GeMgV3Hf8B48 (space group Imma); ML-DFT-r2SCAN; shear modulus G: 192 GPa
BaZrP2O8(0001) surface (space group P-3); ML-DFT-r2SCAN; ionization potential (IP): 5.62 eV
hexagonal LiPd(10-10) on a cuprite Cu2O(110) substrate; ML-r²SCAN+rVV10 with HSE06 band edges (remark: this method failed a lab check); n-type Schottky barrier: 0.82 eV
ordered Ba1.5Ca0.5Si (space group Ibam), substitutional Li on the Ca site; ML-DFT-HSE06 (remark: further charges may be stable); trap level E_t − E_v (0/−1): 0.00 eV
amorphous Ge20Sb29In6Te45; ML-DFT-r2SCAN (remark: a learned potential made the glass); static relative permittivity: 38.6
GaYO3 (space group C2/c); ML-DFT-r2SCAN; electronic part of the relative permittivity (ε_el): 3.59
glassy lanthanum tantalum silicon titanium oxide (Ta/(La+Ta+Si+Ti) = 0.3, Si/(La+Ta+Si+Ti) = 0.23, Ti/(La+Ta+Si+Ti) = 0.14); an ML model of a learned potential; density: 5.60 g/cm^3
glassy silicon hafnium phosphorus oxide (Hf/(Si+Hf+P) = 0.16, P/(Si+Hf+P) = 0.07); ML-r²SCAN+rVV10 (remark: a learned potential made the glass); density: 3.12 g/cm^3
AgGeTaO5 (space group C2/c); ML-DFT-r2SCAN; shear modulus G: 41.8 GPa
ZnIr3Ni4 (space group C2/m); ML-DFT-r2SCAN; bulk modulus K: 250 GPa
Al2V5C3 (space group R-3m); ML-DFT-PBEsol; intrinsic resistivity at 300 K: 21.7 micro-ohm cm
Pt6Ba2SbN (space group C2/m); ML-DFT-r2SCAN; plasma energy: 2.93 eV
Ge3As2P (space group C2/m), substitutional O on the P site; ML-r²SCAN with HSE06 band edges (remark: further charges may be stable); trap level E_t − E_v (0/−1): 0.41 eV
rhombohedral YOF(0001)/orthorhombic MgB7(001) stack; ML-r²SCAN+rVV10 with HSE06 band edges; valence-band offset (YOF minus MgB7): -3.19 eV
Y4O3N2(001) surface (space group Cmcm); ML-DFT-r2SCAN; ionization potential (IP): 4.46 eV
SnPt3Tl2S6 (space group P-3m1), substitutional Y on the Sn site, in the growth limit that most favours this defect; ML-r²SCAN+rVV10 with HSE06 band edges (remark: further charges may be stable); ΔH_f (E_F = E_VBM + E_g/2): 0.60 eV
AuRh5Ti6 (space group Immm), Ti and Au on each other's sites, charge: 0; ML-DFT-r2SCAN; formation energy of a close antisite pair: 0.32 eV
SrPtWP3O12 (space group Cc); ML-r²SCAN+U; predicted band-gap energy: 1.02 eV
La5P4 (space group I4/m); ML-DFT-HSE06; predicted band-gap energy: 0.00 eV
LiPaGeS4 (space group Imma); ML-r²SCAN and r²SCAN+rVV10; static dielectric constant: 29.8
glassy silicon strontium oxide (Sr/(Si+Sr) = 0.12); ML-r²SCAN+rVV10 (remark: a learned potential made the glass); tensile modulus: 64 GPa
BiTi5Ca6N12(013) surface (space group Pmm2); ML-DFT-r2SCAN; specific surface energy: 1.16 J/m2
Hf4Sc2O11(151) surface (space group Amm2), from the bulk band edges; ML-DFT-HSE06; ionization potential (IP): 7.48 eV
glassy SiCN (atomic ratio Si:C:N = 35:17:48, 2.666 g/cc); ML-DFT-r2SCAN (remark: a learned potential made the glass); static relative permittivity: 8.3